Estimates for ideal, clean interfaces

BAs(111)B [F-43m]/ZrCl2(0001) [R3m] was studied in ML-r2SCAN+rVV10, where its work of interfacial separation equals 0.34 J m-2.

VNi3(112) [I4/mmm]/PtO2(100) [Pnnm] was studied in ML-r2SCAN+rVV10 (remark: this method failed a lab check: work of separation), where its work of interfacial separation equals 4.17 J m-2.

Within ML-r2SCAN+rVV10, SrCaGe(001) [Pnma]/FeP2(010) [Pnnm] is found to have a work of interfacial separation of 1.55 J m-2.

Within ML-r2SCAN+rVV10, MoSe2(0001) [P6_3/mmc]/PbF2(111) [Fm-3m] is found to have a work of interfacial separation of 0.26 J m-2.

Within ML-r2SCAN+rVV10, ZrSi2(021) [Cmcm]/HfB2(10-11) [P6/mmm] is found to have a work of interfacial separation of 2.94 J m-2.

Within ML-r2SCAN+rVV10, PrB6(111) [Pm-3m]/LaS(100) [Fm-3m] is found to have a work of interfacial separation of 1.21 J m-2.

Ti3Se4(10-10) [P6_3/m]/Ta2C(01-11) [P-3m1] was studied in ML-r2SCAN+rVV10, where its work of interfacial separation equals 1.93 J m-2.

CrB(021) [Cmcm]/Pb(100) [Fm-3m] was studied in ML-r2SCAN+rVV10, where its work of interfacial separation equals 2.58 J m-2.

Within ML-r2SCAN+rVV10, SrGa4(112) [I4/mmm]/YCuS2(100) [Pnma] (remark: this method failed a lab check: work of separation) is found to have a work of interfacial separation of 0.67 J m-2.

Within ML-r2SCAN+rVV10, Pt(100) [Fm-3m]/Cu2GeTe3(121) [Imm2] is found to have a work of interfacial separation of 2.98 J m-2.

YPt3(110) [Pm-3m]/Nb3Pt(110) [Pm-3n] was studied in ML-r2SCAN+rVV10, where its work of interfacial separation equals 5.2 J m-2.

P42/mnm TaO2(100) on Pm-3m ScPd3(111) was studied in ML-r2SCAN+rVV10, where its work of interfacial separation equals 2.11 J m-2.

P-3m1 TiSe2(0001) on I41/amd TaBO4(100) was studied in ML-r2SCAN+rVV10 (remark: this method failed a lab check: work of separation), where its work of interfacial separation equals 0.31 J m-2.

La(111) on CaWO4(112) (scheelite structure) was studied in ML-r2SCAN+rVV10 (remark: this method failed a lab check: a work of adhesion's change between two substrates), where its work of separation (WoS) equals 1.18 J m-2.

Pt3Sn(111) on C(110) (diamond structure) was studied in ML-r2SCAN+rVV10 (remark: this method failed its lab check), where its work of separation (WoS) equals 3.09 J m-2.

Within ML-r2SCAN+rVV10, Sr2GeSe4(010) [Ama2]/SiC(110) [F-43m] is found to have a work of interfacial separation of 0.91 J m-2.

Within ML-r2SCAN+rVV10, Cmcm NbB(010) on P63mc CdSe(11-20) (remark: this method failed a lab check: work of separation) is found to have a work of interfacial separation of 2.14 J m-2.

Fe(110) [Im-3m]/ThRh3(100) [Pm-3m] was studied in ML-r2SCAN+rVV10, where its work of interfacial separation equals 4.73 J m-2.

Fm-3m Co2MnSi(111) on P-3m1 MgO2H2(0001) was studied in ML-r2SCAN+rVV10 (remark: this method failed a lab check: work of separation), where its work of interfacial separation equals 0.66 J m-2.

P-4m2 InGaAs2(112) [zincblende (110)] on Fm-3m LiH(100) was studied in ML-r2SCAN+rVV10, where its work of interfacial separation equals 0.45 J m-2.

PtS(101) [P4_2/mmc]/CdCN2(01-12) [R-3m] was studied in ML-r2SCAN+rVV10, where its work of interfacial separation equals 0.81 J m-2.

MgAu(111) [Pm-3m]/Tl(0001) [P6_3/mmc] was studied in ML-r2SCAN+rVV10, where its work of interfacial separation equals 1.32 J m-2.

Within ML-r2SCAN+rVV10, Cu(110) [Fm-3m]/RbPrSe2(10-14) [R-3m] (remark: this method failed a lab check: work of separation) is found to have a work of interfacial separation of 1.03 J m-2.

Rh(001)/Ni2B(101) (CuAl2 structure) was studied in ML-r2SCAN+rVV10 (remark: this method has passed no lab check, and failed one on pairs that react), where its work of separation (WoS) equals 4.61 J m-2.

Ta(110) [Im-3m]/MnPd(110) [P4/mmm] was studied in ML-r2SCAN+rVV10, where its work of interfacial separation equals 4.32 J m-2.

Ag(111) [Fm-3m]/WP2(111) [Cmc2_1] was studied in ML-r2SCAN+rVV10, where its work of interfacial separation equals 1.77 J m-2.

P-3m1 Nd2O2Se(0001) on R-3m Tl2O(0001) was studied in ML-r2SCAN+rVV10, where its work of interfacial separation equals 0.5 J m-2.

Bi2Te3(0001) [R-3m]/NaF(100) [Fm-3m] was studied in ML-r2SCAN+rVV10, where its work of interfacial separation equals 0.22 J m-2.

Within ML-r2SCAN+rVV10, TbAs(100) [Fm-3m]/V2B3(010) [Cmcm] is found to have a work of interfacial separation of 2.76 J m-2.

Within ML-r2SCAN+rVV10, CaI2(0001) [P-3m1]/TiO2(100) [P4_2/mnm] is found to have a work of interfacial separation of 0.17 J m-2.

Within ML-r2SCAN+rVV10, Co(111) [Fm-3m]/SiO2(10-10) [P3_221] (remark: this method failed a lab check: work of separation) is found to have a work of interfacial separation of 2.57 J m-2.

Within ML-r2SCAN+rVV10, Fm-3m Cu(100) on P4/mmm TaRu(110) is found to have a work of interfacial separation of 3.9 J m-2.